{"formula": "LaIn2SnO4", "sg": "#10", "xc": "ML-r2SCAN+rVV10", "F_vib(298 K) [meV per atom]": -8}
{"formula": "BaAs3O7", "sg": "#62", "xc": "ML-r2SCAN+U", "F_vib(298 K) [meV per atom]": 32}
{"formula": "Ba3MnCu4Te12", "sg": "#99", "xc": "ML-r2SCAN+rVV10", "F_vib(298 K) [meV per atom]": -66}
{"formula": "LaInTeSe", "sg": "#160", "xc": "ML-r2SCAN+rVV10", "F_vib(298 K) [meV per atom]": -74}
{"formula": "CdGa3SiS5", "sg": "#35", "xc": "ML-r2SCAN+rVV10", "F_vib(298 K) [meV per atom]": -7}
{"formula": "Zn31NiO32", "sg": "#221", "xc": "ML-r2SCAN+U", "F_vib(298 K) [meV per atom]": 24}
{"formula": "NaBr", "sg": "#221", "xc": "ML-r2SCAN meta-GGA", "F_vib(298 K) [meV per atom]": -61}
{"formula": "Bi2Te3", "sg": "Imm2", "xc": "ML-r2SCAN+rVV10", "F_vib(298 K) [meV per atom]": -82}
{"formula": "RbGaSi3O8", "sg": "#162", "xc": "ML-r2SCAN+U", "F_vib(298 K) [meV per atom]": 68}
{"formula": "Al3Hg3Bi4Sb2", "sg": "#12", "xc": "ML-r2SCAN+rVV10", "F_vib(298 K) [meV per atom]": -69}
{"formula": "NiCoCrO4", "sg": "#76", "xc": "ML-r2SCAN+U", "F_vib(298 K) [meV per atom]": 58}
{"formula": "Ag2CdSiSeS3", "sg": "#31", "xc": "ML-r2SCAN+rVV10", "F_vib(298 K) [meV per atom]": -28}
{"formula": "Ba2YTaO6", "sg": "#2", "xc": "ML-r2SCAN meta-GGA", "F_vib(298 K) [meV per atom]": 11}
{"formula": "Nd4Mg5Zn6O17", "sg": "#156", "xc": "ML-r2SCAN meta-GGA", "F_vib(298 K) [meV per atom]": 30}
{"formula": "SrCaTi2S6", "sg": "#26", "xc": "ML-r2SCAN meta-GGA", "F_vib(298 K) [meV per atom]": -7}
{"formula": "Zn21Ge8", "sg": "#88", "xc": "ML-r2SCAN meta-GGA", "F_vib(298 K) [meV per atom]": -45}
{"formula": "Sr2In4Se7S", "sg": "#156", "xc": "ML-r2SCAN meta-GGA", "F_vib(298 K) [meV per atom]": -47}
{"formula": "ZnCoAlO4", "sg": "#74", "xc": "ML-r2SCAN+U", "F_vib(298 K) [meV per atom]": 67}
{"formula": "Ta3Mo", "sg": "#19", "xc": "ML-r2SCAN meta-GGA", "F_vib(298 K) [meV per atom]": -31}
{"formula": "Hf(HPO4)2", "sg": "I41cd", "xc": "ML-r2SCAN meta-GGA", "F_vib(298 K) [meV per atom]": 103}
{"formula": "Zr3Pd2Zn", "sg": "P4mm", "xc": "ML-r2SCAN meta-GGA", "F_vib(298 K) [meV per atom]": -35}
{"formula": "Ti5Ge4", "sg": "#62", "xc": "ML-r2SCAN meta-GGA", "F_vib(298 K) [meV per atom]": 0}
{"formula": "LaPd2Si2", "sg": "#139", "xc": "ML-r2SCAN meta-GGA", "F_vib(298 K) [meV per atom]": -21}
{"formula": "Cu2ZnGeTe4", "sg": "I-4", "xc": "ML-r2SCAN+rVV10", "F_vib(298 K) [meV per atom]": -44}